AlTa₂ScB₄(101̄6) surface in #194 by ML-r2SCAN meta-GGA => workfunction 4.1 eV